Rough figures, taken from calculations and perturbed at random.

The short answer is that the approximate r2SCAN+rVV10 with HSE06 band edges Schottky barrier Φ_n for hexagonal LaCu2 (10-11) on top of hexagonal GaN (10-10) (remark: this method failed a lab check: a barrier's change between two metals on one substrate) is about 1.40 eV.
The value we adopt for the approximate r2SCAN+rVV10 with HSE06 band edges Schottky barrier Φ_n of hexagonal Hf (0001) on top of cubic GaP (110) (remark: this method failed a lab check: a barrier's change between two metals on one substrate) is 1.0 eV.
For the Schottky barrier Φ_n of monoclinic MoO2 (010) on top of orthorhombic Ca3VN3 (010) (remark: this method failed a lab check: a barrier's change between two metals on one substrate), approximate r2SCAN+rVV10 with HSE06 band edges yields 1.5 eV.
For a system consisting of cubic LaNi2 (110) on top of orthorhombic Ca2Ge (011) (remark: this method failed a lab check: a barrier's change between two metals on one substrate), the approximate r2SCAN+rVV10 with HSE06 band edges Schottky barrier Φ_n is about 0.8 eV.
For tetragonal TiAlN2 (001) [rock salt (100)] on top of tetragonal ThOTe (001) (remark: this method failed a lab check: a barrier's change between two metals on one substrate), approximate r2SCAN+rVV10 with HSE06 band edges gives the Schottky barrier Φ_n as -0.1 eV.
Entry for cubic VN (100) on top of perovskite LaLuO3 (100) (remark: this method failed a lab check: a barrier's change between two metals on one substrate): approximate r2SCAN+rVV10 with HSE06 band edges Schottky barrier Φ_n = about 3.2 eV.
For the Schottky barrier Φ_n of the AuCu3/AlN (0001) interface (remark: this method failed its lab check), approximate r2SCAN with HSE06 band edges yields about 2.25 eV.
Approximate r2SCAN with HSE06 band edges Schottky barrier Φ_n for the α-FeSi2/Si (111) interface, with interfacial Ir (remark: this method failed its lab check): about 0.58 eV.
Within the approximate r2SCAN+rVV10 with HSE06 band edges approximation, the Schottky barrier Φ_n for La(111) on LiF(001) (rock salt structure) takes the value 4.41 eV.
Question: For VNi2Ga on AlN(000-1) (remark: this method failed its lab check), what is the Schottky barrier Φ_n in approximate r2SCAN with HSE06 band edges? Answer: 2.56 eV.
Estimated Schottky barrier Φ_n for the ZrRu/F-terminated diamond (111) interface (remark: this method failed its lab check) (approximate r2SCAN with HSE06 band edges): about 0.4 eV.
When the Sn/InGaAs2 (001) interface (remark: this method failed a lab check: a barrier's change between two contacts on one III–V crystal; this method failed a lab check: a barrier's change between two nitrides or other such compounds on Si or Ge) is treated with approximate r2SCAN with HSE06 band edges, the Schottky barrier Φ_n is about 0.00 eV.
The Schottky barrier Φ_n obtained with approximate r2SCAN+rVV10 with HSE06 band edges for Ru (0001) on antifluorite-type Li2O (111) is 4.8 eV.
Entry for monolayer WS2 on Pb(111) (remark: this method failed a lab check: a barrier's change between two contacts, against spectra): approximate r2SCAN+rVV10 with HSE06 band edges Schottky barrier Φ_n = about 0.17 eV.
The short answer is that the approximate r2SCAN with HSE06 band edges Schottky barrier Φ_n for V on α-Ga2O3(11-20) (remark: this method failed its lab check) is -0.26 eV.
